Estimated by a model fitted to DFT

| Crystal | System | Method | Remark | Trap level E_t − E_v (1-/2-) [eV] |
|---|---|---|---|---|
| baddeleyite-type HfO2 | S–Fe complex (S_O–Fe_i) | ML-predicted DFT-HSE06 | shallow levels aren't counted | 5.35 |